Sc6In4Ga36Bi2Pd31 (Pm) by ML-r²SCAN → volume-normalised absorption cross-section of a small spherical particle in water over 400–700 nm 15.5 μm²/μm³
MnB4O7 (Cmcm) by ML-r2SCAN+U → mean vibrational frequency 653 1/cm
cubic GaSb(111)A/cubic KHgF3(110) interface by ML-r2SCAN+rVV10 → shortest interfacial contact distance 1.82 Å
Mg11ZrTi4 (Fm-3m) by ML-r²SCAN → DOS at the Fermi level 0.520 per eV per atom
Y2ZnAl2 (P4/mbm) by ML-r²SCAN → ε2 at 1.5 eV excluding the intraband (Drude) term 23.7
KCo3O4 (P3121) by ML-r2SCAN+U shifted to the HSE06 gap → refractive index along the c axis at 589 nm 2.30
La2Y2Cu (C2/m) by ML-r²SCAN → average interband contribution to Im(ε) in the 800–2500 nm range 44.5
LaMgZn2In (P42/mcm) by ML-r²SCAN → electronic density of states at the Fermi level N(EF) 0.406 per eV per atom
Cs2Hg3Te4 (Ibam) by ML-r2SCAN+rVV10 shifted to the HSE06 gap → long-wavelength index of refraction 2.69
TaIn7Ru5Pt4Au (P2221) by ML-r²SCAN (remark: probably metallic, and in good metals electrons carry most of the heat) → amorphous limit of the lattice thermal conductivity 0.748 W/(m·K)
La2Co2Sn8Ir2Au (C2) by ML-r²SCAN → resistivity × MFP, worst axis 52 ×10⁻¹⁶ Ω m²
BaO(110) (rock salt type)/CuAu(101) interface by ML-r2SCAN+rVV10 → interfacial distance 2.47 Å
V(BF4)F2 (P-1) by ML-r2SCAN+rVV10 → mass density 3.13 g cm⁻³
BaVAs2O8 (P21/c) by ML-r2SCAN+U → 13 component of the elastic stiffness tensor in Voigt notation 31 GPa
Ge(CO3)2 (P21/c) by ML-r2SCAN shifted to the HSE06 gap → η_max of an ideal 0.5 μm thick solar cell (direct transitions only) 0.0 %
BaCa2Mn2F10 (P1) by ML-r2SCAN with spin–orbit coupling → k-linear spin-splitting coefficient of the valence band 0.0600 eV Å